Values estimated by a neural network for real and hypothetical materials (not first-principles results).

Formula, Space group, Theory, Remark, Highest Γ-point phonon frequency [cm^-1]
Ca2BiGa3ZrHf2O14, C2, ML-HSE06, without LO-TO splitting, 771
Sr2Ru7O16, R-3, ML-r2SCAN, without LO-TO splitting, 695